ML estimates (not calculations).

At the ML-r2SCAN level, the (102) face of Na2HgSiO4 (I-42m, tetragonal) (from the bulk band edges) shows an ionization energy of 5.43 eV.
According to ML-r2SCAN, La2NiC4 (I-43m, cubic) has an estimated band gap of 0.00 eV.
At the ML-r2SCAN level, the (10-1) face of FeRuSb4 (P2/m, monoclinic) shows a work function of 4.67 eV.
According to ML-r²SCAN+rVV10, melt-quenched amorphous TiPCaLaOx (Ti:P:Ca:La = 58:20:12:10) (remark: a learned potential made the glass) has a ΔE_f of -3.23 eV atom⁻¹.
At the ML-r²SCAN+rVV10 level, a neutral K vacancy in K4Cu2Te2S (Pbcn) (K-rich) shows a ΔE_f of 2.68 eV.
At the ML-LDA level, the (10-12) face of Cs3Mg6Zn4Au19 (P-3m1, trigonal) shows a surface formation energy of 0.70 J m⁻².
At the ML-r2SCAN level, the (110) face of RbTlMnSiTe4 (I222, orthorhombic) shows an ionization energy of 4.09 eV.
At the ML-r2SCAN level, ZrTa3Re4 (P4/mmm, tetragonal) shows a shear elastic modulus of 133 GPa.
According to ML-HSEsol, Mg2Ge (Fm-3m, cubic) has an ε(0) of 19.4.
At the ML-r²SCAN+rVV10 level, amorphous Hf67Zr23Si10 oxide (remark: a learned potential made the glass) shows a modulus of elasticity of 139 GPa.
According to ML-r²SCAN with HSE06 band edges, a substitutional Cr impurity at the Cu site in RbSm2CuS4 (Cmcm, orthorhombic) (in the growth that favours it most) (remark: further charges may be stable) has an energy of defect formation with the Fermi level at the gap centre of 0.95 eV.
According to ML-r2SCAN, palladium containing dissolved fluorine at 450 kelvin has a ΔG_seg at grain boundaries of -0.74 eV.